Ga2B2Se3O2F2 [P-3m1]
functional: ML-DFT-r2SCAN
hole eff. mass: 0.90 mₑ

PtSrTeO6 [P312]
functional: ML-DFT-HSE06
high-frequency dielectric constant: 3.79

Pnma CuSbS2(001) on P63/mmc MoSe2(0001)
functional: ML-r2SCAN+rVV10 with HSE06 band edges
valence band discontinuity ΔEv (positive if higher in the film): -0.23 eV

Mg8Zn7CuO16 [C2/m]
functional: ML-DFT-HSE06
estimated band-gap energy: 2.99 eV

La2Ba2O5 [Pbam], La(Ba) defect
functional: ML-DD-RSH-CAM
remark: further charges may be stable
(0/+) thermodynamic transition level above the valence band edge: 5.17 eV

Sr6Ir2Ga [Immm]
functional: ML-DFT-r2SCAN
formation energy: -0.23 eV atom⁻¹

Ba0.5Pb0.5HfO3/BaTiO3 on KNbO3(001)
functional: an ML model of a dielectric-dependent hybrid + SOC
remark: this method failed a lab check
valence band discontinuity ΔEv (positive if higher in the first layer): 0.29 eV

Pd8SrP2 [C2/m], (11-2) face
functional: ML-DFT-r2SCAN
work function φ: 4.31 eV

CdBa7Si4As8P [C2/m]
functional: ML-r2SCAN+rVV10
remark: without LO-TO splitting
top zone-centre optical mode: 508 cm^-1

SnHfC6 [P6_3mc], (20-23) face, from the bulk band edges
functional: ML-DFT-HSE06
ionization potential: 5.44 eV

TiAl on a Ge(100) substrate
functional: ML-DFT-r2SCAN
interfacial energy: 0.44 J m⁻²

MgSeO3 [Pnma], Sm on Mg's site, in the growth that favours it most
functional: ML-r2SCAN with HSE06 band edges
remark: further charges may be stable
formation energy (EF = Eg/2): 2.02 eV